TbCeO2F2 (P3112) (at 300 K) was studied in ML-r2SCAN+U, where its κL (isotopically pure) equals 3.8 W/m·K. Within ML-r2SCAN+rVV10, InLa3AsP3 (Imm2) (at 300 K) is found to have a κL (isotopically pure) of 5.3 W/m·K. Within ML-r2SCAN, Cd4TiN4 (P-1) (at 300 K) is found to have a κL (isotopically pure) of 3.2 W/m·K. Within ML-r2SCAN, NaNdSc2O8 (I-4) (temperature: 300) is found to have an isotopically pure average lattice thermal conductivity at room temperature (r2SCAN, BTE) of 3.5 W/m·K.